Estimates, from a fitted model

For each compound: ML-estimated stiffness coefficient C11 [GPa]; ML-estimated melting temperature [K]; ML-estimated thermal conductivity κ [W/(m K)]
SbIr2O: 309 1625 15
KCl0.8Br0.2: 39.1 1005 3.6
CP: 268 1366 100
Pm-3m Ca3MgNb2O9: 263 2122 2.7
BaOs4P12: 290 1875 7.7
Ni4Rb: 130 1267 19
Se2Te: 27.6 628 1.6
Hf0.73Y0.27O1.909: 334 2656 2.6